Predictions of a model fitted to DFT for materials that may not exist.

formula  symmetry  method  stiffness coefficient c13 [GPa]
MgNi3O4  Pmn21  ML-r2SCAN  123